Machine-learning estimates, not calculations

At the ML-estimated HSE06 level, an extra Cu atom between lattice sites directly beside P on the Si sublattice in 4H-SiC shows a E_B (neutral) of 1.35 eV.
At the surrogate HSE06 level, interstitial Na paired with an extra, interstitial Ni atom in baddeleyite-type HfO2 shows an equilibrium binding energy at mid-gap of -0.14 eV.
At the ML-predicted HSE06 level, Al occupying one Cu site directly beside the Li_Cu substitutional defect in cuprite Cu2O shows a fixed-charge binding energy (q = +1) of 0.08 eV.
According to ML-HSE06, Li substituting for Al beside a Be atom occupying an Al site in α-Al2O3 has a pair binding energy (Be_Al(+1) + Li_Al(0) → Be_Al–Li_Al(+1)) of 0.98 eV.
At the ML-HSE06 level, an extra, interstitial F atom beside a Cu atom at an interstitial site in bixbyite In2O3 shows a binding energy (positive if they attract) (between neutral defects) of 2.35 eV.
According to surrogate HSE06, a single Mg atom replacing Si adjacent to I on the O sublattice in α-quartz SiO2 has a binding energy when E_F lies at mid-gap of 3.31 eV.
At the ML-estimated HSE06 level, a single N interstitial and a single C atom replacing Ga side by side in β-Ga2O3 shows a binding energy (positive if they attract) (between neutral defects) of 3.62 eV.
According to estimated HSE06, one H atom in an interstitial position in the first coordination shell of a vacancy on the Al sublattice in zinc-blende AlAs has a defect-pair binding energy for v_Al(-1) + H_i(-1) → v_Al–H_i(-2) of 1.8 eV.
At the ML-estimated HSE06 level, Sn on Si's site next to Sn on Si's site in beta-Si3N4 in P63/m shows a stabilization energy of the pair in Sn_Si(0) + Sn_Si(0) → Sn_Si–Sn_Si(0) of -0.18 eV.
At the estimated HSE06 level, Y on the Zr site beside Mo on the Si site in ZrSiO4 in I41/amd shows a binding energy when E_F lies at the valence band's top of 0.4 eV.
According to ML-predicted HSE06, As on N's site next to Y on Ga's site in wurtzite GaN has a binding energy at E_F = the conduction band's bottom of -0.37 eV.
According to estimated HSE06, P at a site normally held by Si and Fe at an interstitial site side by side in diamond cubic Si in Fd-3m has a pair binding energy (P_Si(+1) + Fe_i(+1) → P_Si–Fe_i(+2)) of -0.47 eV.
At the ML-predicted HSE06 level, the Na_Al-Nb_Al complex in wurtzite AlN in P63mc shows a pair binding energy at total charge 0 of 2.27 eV.
At the ML-predicted HSE06 level, Ag in place of one In atom paired with Si replacing an In atom in zinc-blende InP shows a complex binding energy with E_F at mid-gap of 0.64 eV.
According to ML-predicted HSE06, a complex of B at a Sn site and a K atom at an interstitial site in litharge-type SnO has a binding energy with pair and constituents neutral of 0.83 eV.
At the estimated HSE06 level, the B_Ga-Ta_In complex in InGaZnO4 in P2/m (an ordered alloy) shows a binding energy associated with B_Ga(0) + Ta_In(+2) → B_Ga–Ta_In(+2) of 0.17 eV.
According to ML-predicted HSE06, C on La's site next to Sn on La's site in hexagonal La2O3 has a fixed-charge binding energy for C_La(-5) + Sn_La(-1) → C_La–Sn_La(-6) of 0.48 eV.
According to estimated HSE06, interstitial F in the first coordination shell of Al substituting for Zn in zinc-blende ZnS has a binding energy of the neutral pair of 3.58 eV.
According to ML-estimated HSE06, a complex of a sulfur atom occupying a phosphorus site and tin in place of one gallium atom in cubic GaP has a binding energy of the 0 complex of 0.32 eV.
According to ML-HSE06, Cl on the C site paired with interstitial Cr in C in Fd-3m has a fixed-charge binding energy for Cl_C(+1) + Cr_i(+1) → Cl_C–Cr_i(+2) of 1.35 eV.
At the ML-predicted HSE06 level, one Mn atom in an interstitial position immediately neighbouring F occupying one O site in wurtzite ZnO shows a binding energy of the complex formed via F_O(+1) + Mn_i(+3) → F_O–Mn_i(+4) of -1.49 eV.
According to ML-predicted HSE06, In substituting for Hf with the W-on-Hf substitution as its nearest neighbour in HfZrO4 in Pc (an ordered alloy) has a binding energy at E_F = the host's own trapped hole's level of 0.06 eV.
According to ML-estimated HSE06, a complex of Ge occupying one Ti site and Hf occupying one Ti site at nearest-neighbour separation in anatase TiO2 in I41/amd has a binding energy, neutral complex from neutral partners of -0.01 eV.
At the surrogate HSE06 level, one O atom in an interstitial position with a single C atom replacing O as its nearest neighbour in baddeleyite (ZrO2) shows a pair binding energy (C_O(-2) + O_i(-2) → C_O–O_i(-4)) of -0.59 eV.
According to estimated HSE06, the Cr_i-Cr_i pair in zinc-blende SiGe in F-43m (an ordered alloy) has a binding energy when E_F lies at mid-gap of 0.62 eV.
According to ML-predicted HSE06, the nearest-neighbour configuration of the Y-on-Ga substitution and Sr substituting for Ga in zinc-blende GaAs has a binding energy with pair and constituents neutral of 0.03 eV.
At the ML-estimated HSE06 level, the Be_Mo substitutional defect as a nearest neighbour of Nb at a site normally held by Mo in molybdenite (MoS2) in P63/mmc shows a binding energy associated with Be_Mo(0) + Nb_Mo(-1) → Be_Mo–Nb_Mo(-1) of 0.2 eV.
According to ML-estimated HSE06, a single Sb atom replacing Hf and the O monovacancy on neighbouring sites in hafnon, HfSiO4 has an association energy for Sb_Hf(+1) + v_O(0) → Sb_Hf–v_O(+1) of 1.55 eV.
At the ML-HSE06 level, the nearest-neighbour pair of one Al atom in place of a host Cd atom and the In_Cd substitutional defect in zinc-blende CdTe shows a binding energy, neutral complex from neutral partners of -0.21 eV.
According to ML-estimated HSE06, the Mg_Sn-P_O complex in rutile SnO2 has a binding energy of the +5 complex of 5.13 eV.
At the ML-predicted HSE06 level, interstitial Be next to interstitial Na in quartz-type GeO2 shows a binding energy (positive if they attract) (Fermi level at the host's own trapped hole's level) of -1.07 eV.
At the ML-estimated HSE06 level, the La_Sr-Nb_Sr complex in tetragonal SrTiO3 shows a defect-pair binding energy for La_Sr(+1) + Nb_Sr(+3) → La_Sr–Nb_Sr(+4) of -0.11 eV.